BaPt5Si2 (Immm, no. 71)
functional: ML-r²SCAN
plasma frequency: 3.97 eV

In31ZrSe16S32(110) slab (Cm, no. 8)
functional: ML-r2SCAN+rVV10
surface energy: 0.48 J/m2

FrSbF6(11-20) slab (R-3, no. 148)
functional: ML-r²SCAN
ionization energy: 9.90 eV

Li5BCS4O2(010) slab (Cmmm, no. 65)
functional: ML-r²SCAN
ionization energy: 5.57 eV

K2CdHBr5 (Cmc2_1, no. 36)
functional: ML-r2SCAN+rVV10
formation energy: -1.32 eV/atom

amorphous Zn0.5La0.36Si0.14O1.32
functional: ML-HSE06
remark: a learned potential made the glass
predicted gap with tail states: 4.54 eV

Ce2AgPd3Si4 (P-4m2)
functional: ML-r²SCAN
shear modulus: 54 GPa

YIr on H-terminated diamond(001)
functional: ML-r2SCAN with HSE06 band edges
remark: this method failed a lab check
electron barrier: 3.53 eV

bilayer of TaSe2Co2
functional: ML-r2SCAN+rVV10
remark: this method failed a lab check
work of separation: 0.363 J/m²

Cs3KNa2I6 (P-3m1, no. 164)
functional: ML-r2SCAN+rVV10
hole mass: 2.58 m_e

AgAlSnO4 (I-4, no. 82)
functional: ML-DD-r2SCANH with spin-orbit coupling
predicted band gap: 3.94 eV

a-HfSiO4 with a crystalline HfVN2 metal gate
functional: ML-r²SCAN
remark: a learned potential made the glass
unrelaxed work of separation: 1.51 J/m²

Li2CuP (F-43m, no. 216), neutral Vac(P), P-rich
functional: ML-r2SCAN+rVV10
formation energy: 3.85 eV

Cu2HgGeS4(110) [I-42m]/Ge4As2Te7(0001) [R-3m] heterojunction
functional: ML-r2SCAN+rVV10 with HSE06 band edges
valence offset (film less substrate): -0.83 eV

Sr8Cd3As3P7 (Pccn, no. 56)
functional: ML-r2SCAN and r2SCAN+rVV10
electronic permittivity: 8.8

bilayer of CdSeO3(H2O)
functional: ML-r2SCAN+rVV10
remark: this method failed a lab check
work of separation: 0.256 J/m²

amorphous Si0.78Sc0.17Ti0.05O1.915
functional: an ML model of a learned potential
density: 2.37 g/cm³

Ba4Zn3Cl4F10 (Cmc2_1, no. 36)
functional: ML-r²SCAN
hole mass: 5.4 m_e

Tb3ScZn3Fe2Rh6(111) slab (Cmce, no. 64)
functional: ML-r²SCAN
work function: 3.57 eV

Mg2SiSe4 (Pnma), interstitial Se
functional: ML-r2SCAN with HSE06 band edges
remark: further charges may be stable
transition level above valence band (+1/0): 0.58 eV

a-Ca0.8Si0.2O1.2–GaN interface
functional: ML-r2SCAN with hybrid band edges
remark: a learned potential made the glass; this method failed a lab check
electron barrier: 1.74 eV

amorphous Zr70Si30
functional: ML-r²SCAN
remark: a learned potential made the glass; the modulus is about 15% above a fully relaxed glass's
Young's modulus: 119 GPa

Ti37S40 (P-6m2, no. 187), neutral Vac(S), S-rich
functional: ML-r²SCAN
formation energy: 3.70 eV

Ba2InAlTe5 (Cmc2_1, no. 36)
functional: ML-r2SCAN+rVV10
remark: without LO-TO splitting
highest zone-center phonon frequency: 349 cm-1